# Estimates from a network trained on simulations (not first-principles results)

Formula & Space group & System & Functional & Result \\
\hline
Ag2ZnIn2S5 & I-42d & - & ML-DFT (r2SCAN) & average lattice thermal conductivity κ$_L$ at 300 K without isotope scattering (Boltzmann transport equation, r2SCAN) 1.13 W m⁻¹ K⁻¹ \\
monoclinic Pt$_2$CO$_6$ & C2/m, #12 & at T = 300 K & ML-r2SCAN+rVV10 & phonon thermal conductivity of the isotopically pure crystal 57 W m⁻¹ K⁻¹ \\
tetragonal Bi$_4$CdP$_4$S & I-4, #82 & temperature: 300 & ML-DFT (r2SCAN) & average lattice thermal conductivity κ$_L$ at 300 K without isotope scattering (Boltzmann transport equation, r2SCAN) 2.14 W m⁻¹ K⁻¹ \\
orthorhombic TeSiO$_4$ & C222$_1$, #20 & temperature: 300 & ML-DFT (r2SCAN) & average lattice thermal conductivity κ$_L$ at 300 K without isotope scattering (Boltzmann transport equation, r2SCAN) 2.59 W m⁻¹ K⁻¹ \\